Learned estimates of DFT results (not first-principles results):

crystal, symmetry, case, functional, remark, transition level above valence band (+1/0) [eV]
In2 Na1 P1 Se2, I-4m2, Sr_Na center, ML-r²SCAN+rVV10 with HSE06 band edges, further charges may be stable, 1.54
Co1 Ga1 Mg1 O4, Cmcm, Sn_Co center, ML-HSE06 hybrid DFT, further charges may be stable, 3.18
Ba2Al2Te7, P1, Sb on Te's site, ML-HSE06 hybrid DFT, further charges may be stable, 0.51
Ba1 C4 Mg3 O12, R32, N_O center, ML-r²SCAN with HSE06 band edges, further charges may be stable, 0.39
Fr2KRuF6, Fm-3m, dysprosium substitutional on ruthenium, ML-r²SCAN+rVV10 with HSE06 band edges, further charges may be stable; 4f levels left out, 1.11
BeAl2In3SiN7, P-1, N on Be's site, ML-DD-RSH-CAM, further charges may be stable, 2.02
C4H12N2S2Zn, C2/c, N_S center, ML-HSE06 hybrid DFT, further charges may be stable, 0.33
Cd3 Mg1 Se4, P-43m, Fe_Mg center, ML-r²SCAN+rVV10 with HSE06 band edges, further charges may be stable, 0.97
Sc3InS6, R3, F on S's site, ML-HSE06 hybrid DFT, further charges may be stable, 2.44
Ge1 O8 Zr3, I-42m, Mn_Zr center, ML-DD-RSH-CAM, further charges may be stable, 0.95
Al2 S2 Te1, I4_1md, S_i center, ML-r²SCAN+rVV10 with HSE06 band edges, further charges may be stable, 0.42
LaTaO4, C2/c, Ni on Ta's site, ML-r²SCAN with HSE06 band edges, further charges may be stable, 1.12
Al1 In1 N2, I-42d, Zr_In center, ML-HSE06 hybrid DFT, further charges may be stable, 2.56
Cl2 K1 O8 Rb1, C2, K_i center, ML-r²SCAN with HSE06 band edges, further charges may be stable, 5.97
CeTi3O8, P1, O vacancy, ML-HSE06 hybrid DFT, further charges may be stable, 3.33
Ga3 In2 O9 Sm1, P6_3cm, F_O center, ML-HSE06 hybrid DFT, further charges may be stable; 4f levels left out, 3.72
Al1 Ga3 P4, Pm, V_P center, ML-r²SCAN with HSE06 band edges, further charges may be stable, 1.23
YN, Fm-3m, interstitial Li, ML-r²SCAN with HSE06 band edges, further charges may be stable, 1.06
Mg1 O3 Pb2, Pnma, V_O center, ML-HSE06 hybrid DFT, further charges may be stable, 1.51
Cd1 Cu2 S4 Si1, Pmn2_1, Ni_Cu center, ML-r²SCAN with HSE06 band edges, further charges may be stable, 0.73
CaCN2, R-3m, N vacancy, ML-HSE06 hybrid DFT, further charges may be stable, 3.93
Br1 Cl4 K1 Nb1 S1, Cmmm, O_Cl center, ML-r²SCAN+rVV10 with HSE06 band edges, further charges may be stable, 0.52
Mg1 O3 Si1, P-1, O_i center, ML-DD-RSH-CAM, further charges may be stable, 2.64
S3 Si1 Tl2, P-1, Gd_Tl center, ML-HSE06 hybrid DFT, further charges may be stable; 4f levels left out, 2.31
Hg1 O7 Zn6, P3_112, Nd_Hg center, ML-HSE06 hybrid DFT, further charges may be stable; 4f levels left out, 1.78
Ag1 Al1 Mg1 Se3, Cm, Al_Mg center, ML-r²SCAN+rVV10 with HSE06 band edges, further charges may be stable, 1.82
Hg1 Rb2 S4 Si1, Pmn2_1, V_Rb center, ML-r²SCAN with HSE06 band edges, further charges may be stable, 0.40
Mg1 O8 Zn7, Cm, Mg_i center, ML-HSE06 hybrid DFT, further charges may be stable, 2.77
Cu1 P10, P-1, S_P center, ML-HSE06 hybrid DFT, further charges may be stable, 1.34
Bi1 Ru1 Se1, P2_1/c, As_Se center, ML-HSE06 hybrid DFT, further charges may be stable, 0.18
MgHg2CdTe4, I-42m, Pm on Hg's site, ML-HSE06 hybrid DFT, further charges may be stable; 4f levels left out, 1.13
Li2CN2, I4/mmm, O on N's site, ML-DD-RSH-CAM, further charges may be stable, 4.52